Estimates from a network trained on simulations for known or invented materials (not simulated directly).

When triclinic NbCu3O4 [P1] is calculated with ML-r²SCAN, the shear modulus is 24 GPa.
When Os(0001) deposited on AlN(11−20) is calculated with ML-r2SCAN+rVV10 (remark: this method failed a lab check), the separation work is 2.4 J/m2.
When the a-Ti0.9B0.1O1.19N0.51/GaAs heterojunction is calculated with ML-r2SCAN with hybrid band edges (remark: a learned potential made the glass; this method failed a lab check), the electron barrier height is 0.3 eV.
We ran ML-HSE on the (001) surface of KHSeOF4 [P21] (from the bulk band edges) and found that its ionisation energy is 8.6 eV.
When Li4Gd4SbP3H4 [P-1] is calculated with ML-r²SCAN, the valence-band hole effective mass is 0.5 m0.
When AlInAs2(100) [zincblende (110)] on a ZnGeN2(010) substrate is calculated with ML-r2SCAN+rVV10 (remark: this method failed a lab check), the ideal work of separation (W_sep) is 1.5 J/m2.
When aluminum containing dissolved magnesium at 550 kelvin is calculated with ML-r²SCAN, the Gibbs free energy of grain boundary segregation is -0.3 eV.
When YAl5 [P6322] is calculated with ML-rev-vdW-DF2, the E_form is -0.3 eV/atom.
We ran an ML model of the study of a defect (r2SCAN+rVV10, against HSE06's band edges, with one trapped carrier's self-interaction removed) on Ni on V's site in V2O5 [P21/m] (remark: further charges may be stable) and found that its defect formation energy (DFE) with E_F at the center of the band gap, under defect-favoring growth conditions is 3.2 eV.
We ran ML-r²SCAN on TiIr on CdSe(10-10) and found that its γ_int is 0.4 J/m2.
When O vacancy in Ca2B2O5 [P21/c] is calculated with ML-DD-RSH-CAM (remark: further charges may be stable), the (0/-1) thermodynamic transition level above the valence band edge is 8.0 eV.
We ran an ML model of a dielectric-dependent hybrid+SOC on the PbTi0.5Sn0.5O3/KNb0.25Ta0.75O3 heterojunction on a (001) SrTiO3 substrate (remark: this method failed a lab check) and found that its valence band discontinuity ΔE_v (positive if higher in PbSn0.5Ti0.5O3) is 1.0 eV.
When orthorhombic Zn3I4Cl2 [Pnma] (carriers: holes) is calculated with ML-HSE06 with spin-orbit coupling where it matters, averaged at 300 K, the HSE06 mean hole effective mass m_h* is 1.7 m0.
We ran ML-r2SCAN+rVV10 on Pt(001) on Pd2Si(0001) (Fe2P structure) (remark: this method failed a lab check) and found that its separation work is 3.8 J/m2.
We ran ML-r2SCAN+rVV10 on orthorhombic Bi3Y4Se [Cmmm] (remark: without LO-TO splitting) and found that its ω_max(Γ) is 185 cm^-1.
We ran an ML model of a dielectric-dependent hybrid+SOC on the β-Ga1.75In0.25O3/β-In0.5Al1.5O3 heterojunction on a (010) β-Ga2O3 substrate (remark: this method failed a lab check) and found that its conduction band discontinuity ΔE_c (positive if higher in β-Al1.5In0.5O3) is 1.1 eV.
When monoclinic RbBiC2O6 [P2_1] is calculated with ML-r²SCAN (remark: without LO-TO splitting), the ω_max(Γ) is 1591 cm^-1.
We ran ML-r²SCAN on a neutral antimony vacancy defect in cubic NiVSb [F-43m] (Sb-rich) and found that its formation energy E_f is 3.9 eV.
We ran ML-HSE on monoclinic MgSrBaSb2 [C2/c] and found that its estimated energy gap is 1.1 eV.
When amorphous Al61Si35Y4 oxynitride with 58% N is calculated with ML-r2SCAN+rVV10 (remark: a learned potential made the glass), the modulus of elasticity is 194 GPa.
When KScMo12S26 [Aea2] is calculated with ML-HSE, the ε_∞ is 8.
When orthorhombic EuBa3S [Cmcm] is calculated with ML-r²SCAN, the incompressibility is 14 GPa.
When Ge15Sb20Se65 glass is calculated with an ML model of a learned potential, the mass density (ρ) is 4.6 g cm⁻³.
When Al0.47Mg0.44Si0.09O1.325 glass is calculated with ML-r2SCAN+rVV10 (remark: a learned potential made the glass), the modulus of elasticity is 128 GPa.